Cs2ZnPb (Cmcm), Zn-site vacancy (V_Zn); ML-r2SCAN+rVV10 with HSE06 band edges (remark: further charges may be stable); (0/−) defect level above the top of the valence band: 0.41 eV
N20In14F2 (P-1), In vacancy; ML-r2SCAN+rVV10 with HSE06 band edges (remark: further charges may be stable); (0/−) defect level above the top of the valence band: 0.69 eV
Ta4Co5As5 (I-4), vanadium-for-As substitution; ML-HSE06 (remark: further charges may be stable); (0/−) defect level above the top of the valence band: 1.21 eV
CsAgO (I4/mmm), interstitial Ag; ML-r2SCAN+rVV10 with HSE06 band edges (remark: further charges may be stable); (0/−) defect level above the top of the valence band: 1.81 eV
Ca4GeP4 (P4_2/nmc), P-site vacancy (V_P); ML-DD-RSH-CAM (remark: further charges may be stable); (0/−) defect level above the top of the valence band: 1.07 eV
Ca2SiSe4 (Pnma), antisite Se on the Si sublattice (Se_Si); ML-r2SCAN with HSE06 band edges (remark: further charges may be stable); (0/−) defect level above the top of the valence band: 2.01 eV
Mg2P2Se6 (R-3), N-for-Se substitution (N_Se); ML-r2SCAN+rVV10 with HSE06 band edges (remark: further charges may be stable); (0/−) defect level above the top of the valence band: 0.51 eV
BaMg2P2 (I4/mmm), C-for-P substitution (C_P); ML-r2SCAN with HSE06 band edges (remark: further charges may be stable); (0/−) defect level above the top of the valence band: 0.58 eV
AlSbO3 (P2_1/m), Mn-for-Al substitution (Mn_Al); ML-HSE06 (remark: further charges may be stable); (0/−) defect level above the top of the valence band: 1.53 eV
Li3Th3Bi3Te2Se (P-3m1), antisite Te on the Li sublattice (Te_Li); ML-HSE06 (remark: further charges may be stable); (0/−) defect level above the top of the valence band: 0.49 eV
Pb2(BO3)Br (P321), Se on Br's site; ML-r2SCAN with HSE06 band edges (remark: further charges may be stable); (0/−) defect level above the top of the valence band: 1.35 eV
LiGaW2O8 (P2/c), N-for-O substitution (N_O); ML-HSE06 (remark: further charges may be stable); (0/−) defect level above the top of the valence band: 1.98 eV
Mg3Mn4GePd2O15 (P-1), antisite Pd on the Mg sublattice (Pd_Mg); ML-HSE06 (remark: further charges may be stable); (0/−) defect level above the top of the valence band: 2.11 eV
Ge2TeSe (R3m), H in an interstitial position (H_i); ML-DD-RSH-CAM (remark: further charges may be stable); (0/−) defect level above the top of the valence band: 0.00 eV
C22H14 (P2), Al on C's site; ML-DD-RSH-CAM (remark: further charges may be stable); (0/−) defect level above the top of the valence band: 2.69 eV
K3Yb(BO3)2 (Pnnm), Ba on K's site; ML-r2SCAN with HSE06 band edges (remark: further charges may be stable); (0/−) defect level above the top of the valence band: 4.43 eV
La2Ag2O2TeSe (P4mm), F-for-O substitution (F_O); ML-r2SCAN with HSE06 band edges (remark: further charges may be stable); (0/−) defect level above the top of the valence band: 2.20 eV
BaAg2O2 (I4_1/amd), N-for-O substitution (N_O); ML-r2SCAN with HSE06 band edges (remark: further charges may be stable); (0/−) defect level above the top of the valence band: 1.51 eV
ZnGeP2 (I-42d), Ga-for-Ge substitution (Ga_Ge); ML-r2SCAN with HSE06 band edges (remark: further charges may be stable); (0/−) defect level above the top of the valence band: 0.03 eV
InSb (F-43m), C-for-Sb substitution (C_Sb); ML-HSE06 (remark: further charges may be stable); (0/−) defect level above the top of the valence band: 0.02 eV
Zn2Si2SbAs3 (C2), Al-for-Si substitution (Al_Si); ML-r2SCAN with HSE06 band edges (remark: further charges may be stable); (0/−) defect level above the top of the valence band: 0.01 eV
ZrO2 (P2_1/c), Cl-for-O substitution (Cl_O); ML-PBE0 (remark: further charges may be stable); (0/−) defect level above the top of the valence band: 5.48 eV
Ca2TiSnSi2O10 (P-1), Co on Ti's site; ML-HSE06 (remark: further charges may be stable); (0/−) defect level above the top of the valence band: 1.50 eV
Sc2Se3 (C2/m), O-for-Se substitution (O_Se); ML-r2SCAN with HSE06 band edges (remark: further charges may be stable); (0/−) defect level above the top of the valence band: 1.82 eV
Pb2O3 (R-3), N-for-O substitution (N_O); ML-r2SCAN+rVV10 with HSE06 band edges (remark: further charges may be stable); (0/−) defect level above the top of the valence band: 0.96 eV
Ga2S3 (Imm2), O on S's site; ML-HSE06 (remark: further charges may be stable); (0/−) defect level above the top of the valence band: 2.47 eV
CdZn4Te4S (Imm2), Rh-for-Zn substitution (Rh_Zn); ML-HSE06 (remark: further charges may be stable); (0/−) defect level above the top of the valence band: 1.18 eV
NaUTiZn3Cu6O17 (P-1), antisite Ti on the U sublattice (Ti_U); ML-DD-RSH-CAM (remark: further charges may be stable); (0/−) defect level above the top of the valence band: 1.27 eV
ZnHfO3 (Pnn2), O interstitial (O_i); ML-r2SCAN+rVV10 with HSE06 band edges (remark: further charges may be stable); (0/−) defect level above the top of the valence band: 2.24 eV
HfSnS3 (Pnma), Br-for-S substitution (Br_S); ML-HSE06 (remark: further charges may be stable); (0/−) defect level above the top of the valence band: 1.77 eV
In2SeS2 (P2_1/c), antisite Se on the In sublattice (Se_In); ML-DD-RSH-CAM (remark: further charges may be stable); (0/−) defect level above the top of the valence band: 1.33 eV
Fe7Ge3S13 (Cc), C on Fe's site; ML-DD-RSH-CAM (remark: further charges may be stable); (0/−) defect level above the top of the valence band: 1.81 eV